# Learned estimates of DFT results for known or invented materials (not simulated directly)

CuZn/Cd$_{2}$SeTe(110) metal-semiconductor junction by ML-r²SCAN -> γ$_{int}$ 0.85 J/m²
PdSb$_{2}$/Si(110) metal-semiconductor junction, with interfacial Se by ML-r²SCAN -> γ$_{int}$ 0.66 J/m²
ZrB$_{12}$/6H-SiC(0001) metal-semiconductor junction by ML-r²SCAN -> γ$_{int}$ 1.35 J/m²
YB12 on ZnO(0001) by ML-r²SCAN -> γ$_{int}$ -2.03 J/m²